Estimates, from a fitted model

# ML-estimated formation enthalpy [eV/atom]; ML-estimated bulk modulus B [GPa]; ML-estimated shear modulus μ [GPa]; ML-estimated θ_D [kelvin]; ML-estimated melting temperature T_m [kelvins]
Br₄O₂Si₆ | -0.89 19.2 14 235 809
Cs2H2SeO5 | -1.42 18.0 7.5 172 657
AgTi₂ | -0.03 118 44 325 1391
F₄Nb | -3.06 33.4 31 341 790
monoclinic Cs₃FeO₃ (space group C2/m) | -1.62 33.5 12 178 1028
Au₅Ho₃ | -0.87 104 38 203 1827
As₃Ta₄ | -0.54 139 79 298 2103
LaSc | -0.07 38.4 20 201 1299
Se₂Tb₃ | -1.64 70 35 228 2092
FeHg₂ | 0.14 68 21 152 805
Y2GeBr2 | -1.69 31.5 19 228 1461
EuPt | -1.02 80 31 173 1849
Yb6Si4O17 (space group P2/c) | -3.55 140 66 453 2280
O₇TiV₂ | -2.61 58 37 435 1414
ClO₄Pr₃ | -3.62 94 43 331 2159
CdHBr | -0.50 18.1 8 148 484
rhombohedral AgF₄H₃ (space group R3̄c) | -1.55 22.4 5.7 195 354
Br₆K₂Nb | -1.55 13.2 6.0 129 852
orthorhombic Ag₃P (space group Pmm2) | 0.03 82 24 199 949
Gd₀.₈₅Sm₀.₁₅O₅.₉ | -1.23 37.0 16 263 753
Cs₆GeS₄ | -1.19 16.5 6.9 127 929
Cu₃I₉Sc | -0.63 16.8 9 133 744
GeTe₆Tl₈ | -0.27 22.0 11 111 789
Hf₉Mo₄Ni₀.₉₈Co₀.₀₂O₀.₈₄ | -0.47 153 58 245 1928